Surrogate-model predictions

| compound | method | remark | W_sep [J/m2] |
|---|---|---|---|
| R-3m PdCoO2(0001) on Pm-3m ZrIr3(111) | ML-r²SCAN+rVV10 | - | 5.45 |
| Nb₅Te₄(100) on a barium antimonate (10-12) substrate | ML-r²SCAN+rVV10 | this method failed a lab check: work of separation | 0.96 |
| zirconium monosulfide (001) on a red lead (100) substrate | ML-r²SCAN+rVV10 | this method failed a lab check: work of separation | 1.29 |
| niobium monoboride (001) on a FeAl₆(100) substrate | ML-r²SCAN+rVV10 | - | 3.83 |
| scandium diboride (10-11) on a gallium phosphide (110) substrate | ML-r²SCAN+rVV10 | this method failed a lab check: work of separation | 1.76 |
| P42/mnm MoO2(100) on Pnma NiSi(011) | ML-r²SCAN+rVV10 | - | 1.71 |
| R32 Ni3S2(10-11) on Pnma PtSi(011) | ML-r²SCAN+rVV10 | - | 1.55 |
| P4/mmm MnGa(001) on Amm2 BaTiO3(100) | ML-r²SCAN+rVV10 | this method failed a lab check: work of separation | 2.59 |
| I4/m Ta4N5(100) on Pnma LaAsTe(100) | ML-r²SCAN+rVV10 | this method failed a lab check: work of separation | 1.32 |
| silver(111) on a MgAl₂C₂(0001) substrate | ML-r²SCAN+rVV10 | this method failed a lab check: work of separation | 1.44 |
| AuSn₄(010) on a Nb₂AlC(0001) substrate | ML-r²SCAN+rVV10 | - | 3.36 |
| BaNbO₃(100) on a CuAl(10-1) substrate | ML-r²SCAN+rVV10 | - | 1.81 |